Machine-learning estimates, not calculations

Calculations on In(101) on PtTe2(0001) with surrogate r²SCAN+rVV10 yield a work of separation of 0.63 J/m². With surrogate r²SCAN+rVV10, we obtain for Mn2Au(001) on Rb2O(110) (remark: this method failed a lab check: work of separation) a work of separation of 1.21 J/m². With surrogate r²SCAN+rVV10, we obtain for Ti3Al(0001) on Hf3Al3C5(0001) a work of separation of 3.38 J/m². With surrogate r²SCAN+rVV10, we obtain for K(100) on Mo2N(001) a work of separation of 0.79 J/m². With surrogate r²SCAN+rVV10, we obtain for Zr5Si3(10-10) on AlP(110) (remark: this method failed a lab check: work of separation) a work of separation of 2.55 J/m². Calculations on P-6m2 LiPd(0001) on Fd-3m CoAl2O4(100) with surrogate r²SCAN+rVV10 (remark: this method failed a lab check: work of separation) yield a work of separation of 2.88 J/m². With surrogate r²SCAN+rVV10, we obtain for PtSe2(0001) on CdTe(110) (remark: this method failed a lab check: work of separation) a work of separation of 0.26 J/m². With surrogate r²SCAN+rVV10, we obtain for Ni3Si(110) on CaMg2N2(0001) (remark: this method failed a lab check: work of separation) a work of separation of 2.12 J/m². With surrogate r²SCAN+rVV10, we obtain for TaGe2(10-11) on TiAl3(001) a work of separation of 3.13 J/m². Calculations on TiB2(10-12) on PdSe2(001) with surrogate r²SCAN+rVV10 (remark: this method failed a lab check: work of separation) yield a work of separation of 2.71 J/m². Calculations on PtGe2(010) on Ni2Si(101) with surrogate r²SCAN+rVV10 yield a work of separation of 2.51 J/m². Calculations on Pm-3m TiRu(111) on P63mc ZnS(0001)B with surrogate r²SCAN+rVV10 (remark: this method failed a lab check: work of separation) yield a work of separation of 2.61 J/m². Calculations on Mo3Ga(100) on ferroelectric orthorhombic ZrO2(100) with surrogate r²SCAN+rVV10 (remark: this method failed a lab check: work of separation) yield a work of separation of 2.15 J/m². With surrogate r²SCAN+rVV10, we obtain for NiGe(101) on HfTe2(0001) a work of separation of 0.9 J/m². Calculations on MnSb(10-10) on NdOBr(001) with surrogate r²SCAN+rVV10 (remark: this method failed a lab check: work of separation) yield a work of separation of 0.17 J/m². With surrogate r²SCAN+rVV10, we obtain for PdF4(100) on SrSi6N8(010) a work of separation of 5.3 J/m². With surrogate r²SCAN+rVV10, we obtain for BaMg2Sb2(0001) on cubic HfO2(111) a work of separation of 0.77 J/m². Calculations on β-W(100) on Pd3Te2(010) with surrogate r²SCAN+rVV10 yield a work of separation of 3.44 J/m². Calculations on P4/mmm CuAu(110) on Fm-3m Au(110) with surrogate r²SCAN+rVV10 yield a work of separation of 2.59 J/m². Calculations on CrSi2(10-10) on NiF2(110) with surrogate r²SCAN+rVV10 yield a work of separation of 1.19 J/m². Calculations on Ga(010) on LaPO4(010) with surrogate r²SCAN+rVV10 (remark: this method failed a lab check: a work of adhesion's change between two substrates) yield a work of separation of 0.51 J/m². Calculations on Ag(110) on YPtSb(110) with surrogate r²SCAN+rVV10 (remark: this method failed a lab check: work of separation) yield a work of separation of 1.71 J/m². Calculations on P63/mmc Pt2Si3(10-10) on I41/a BaWO4(001) with surrogate r²SCAN+rVV10 (remark: this method failed a lab check: work of separation) yield a work of separation of 0.65 J/m². With surrogate r²SCAN+rVV10, we obtain for Ba2Nb5O9(001) on PtSi(011) a work of separation of 1.53 J/m². Calculations on WSi2(001) on BiOI(001) with surrogate r²SCAN+rVV10 (remark: this method failed a lab check: work of separation) yield a work of separation of 0.32 J/m². With surrogate r²SCAN+rVV10, we obtain for Fm-3m Ar(110) on F-43m TaRuSb(110) a work of separation of 0.19 J/m². Calculations on YCuS2(001) on hexagonal ZnS(0001)A with surrogate r²SCAN+rVV10 yield a work of separation of 0.95 J/m². With surrogate r²SCAN+rVV10, we obtain for Pmmn Ag3Sn(001) on P3121 Te(10-10) (remark: this method failed a lab check: work of separation) a work of separation of 0.55 J/m². With surrogate r²SCAN+rVV10, we obtain for HfMo2(100) on Ta2AlC(0001) a work of separation of 5 J/m². Calculations on SiTe2(0001) on ZnCN2(110) with surrogate r²SCAN+rVV10 (remark: this method failed a lab check: work of separation) yield a work of separation of 0.27 J/m². With surrogate r²SCAN+rVV10, we obtain for Mg(0001) on N-ended Ti3AlN(111) (remark: this method has passed no lab check, and failed one on pairs that react) a work of separation of 1.95 J/m². With surrogate r²SCAN+rVV10, we obtain for Co2B(110) on Lu(0001) a work of separation of 4.55 J/m².